Learned estimates of DFT results for real and hypothetical materials.

When HgNaTl2F6 (space group P2_1/c) is calculated with ML-HSE06 hybrid DFT, the predicted lowest direct bandgap is 3.1 eV.
We ran ML-r2SCAN meta-GGA on RuNi5Pd2 (space group Immm) and found that its spin polarisation at the Fermi level is -55 %.
We ran ML-r2SCAN meta-GGA on a neutral As vacancy in CrAs2 (space group Cmc21) (As-rich) and found that its total moment difference (final − initial) is 0.8 Bohr magnetons.
We ran ML-vdW-DF-cx on TeSe4I (space group C2/m) and found that its DOS(EF) is 0.39 per eV per atom.
When Be2K2Rb4O5 (space group C2/m) is calculated with ML-HSE06 hybrid DFT, the reflectivity below the band gap is 0.057.
We ran ML-r2SCAN+rVV10 on amorphous Ba74Ta21Al5 oxide (remark: a learned potential made the glass) and found that its avg. bond length is 2.55 angstrom.
When Ta2O5 (space group C2/m) is calculated with ML-r2SCAN meta-GGA, the elastic stiffness C44 is 42 GPa.
When CuFeSc2O6 (space group Cmm2) is calculated with ML-r2SCAN+U shifted to the HSE06 gap, the static electronic birefringence is 0.24.